Estimates, from a fitted model

props['Gd0.0096La0.9504FeO3']['ML-estimated fundamental gap'] = '2.18 eV'

props['Ca2GaOsO6']['ML-estimated Debye temperature'] = '479 K'

props['Cs2La3Ag9S10']['ML-estimated fundamental gap'] = '1.56 eV'

props['Na2SrGe0.3Sn0.7S4 (space group R3c)']['ML-estimated fundamental gap'] = '3.28 eV'

props['Pr2Zn5Sb']['ML-estimated atomic volume'] = '20.3 Å³'

props['Ca2CuO2I2']['ML-estimated highest Raman-active frequency'] = '502 cm⁻¹'

props['BaTiN2']['ML-estimated fundamental gap'] = '1.59 eV'

props['Bi2PtRh']['ML-estimated elastic constant C33'] = '216 GPa'

props['YbZn2Ti']['ML-estimated coefficient of linear thermal expansion'] = '16 ppm/K'

props['Se0.95Zr0.05Te2 (space group P63/mmc)']['ML-estimated fundamental gap'] = '0.64 eV'

props['Ti3AlO']['ML-estimated highest Raman-active frequency'] = '524 cm⁻¹'

props['Ag2Se0.86S0.14']['ML-estimated transverse sound velocity'] = '1.26 km/s'

props['Y3Tl3Ag2Se6S']['ML-estimated optical refractive index'] = '2.97'

props['KCrCo15F27']['ML-estimated bulk modulus'] = '100 GPa'

props['Cs4CdI6']['ML-estimated thermal conductivity'] = '0.252 W/(m K)'

props['Ca3Sn2As4']['ML-estimated thermal conductivity'] = '2.40 W/(m K)'